Rough figures, taken from calculations and perturbed at random

zinc-blende ZnSe, mobile interstitial Al in the +3 charge state; approximate r2SCAN (remark: In r2SCAN a form with the displaced host atom further from the guest, or the host further rearranged, lies up to 0.2 eV below the lowest compact form); rate-limiting migration barrier (in all three dimensions): 1.85 eV
Al2O3 (C2/m), Be on interstitial sites in charge state +2, θ-phase; approximate HSE06; migration barrier (along [0 1 0]): 0.86 eV
monoclinic ZrO2, S_i carrying total charge +2; approximate r2SCAN; migration barrier (within the (1 0 0) plane): 2.54 eV
HfO2 (Pca21), interstitial Cr diffusion, polar orthorhombic, charge 0, unpaired electrons: 2; approximate r2SCAN (remark: If the spin changes on the way, to 4 unpaired electrons, the barrier in r2SCAN could be as low as 1.75 eV; If the spin changes on the way, to 4 unpaired electrons, the barrier in HSE06 could be as low as 1.60 eV); long-range migration barrier (along [0 0 1]): 2.37 eV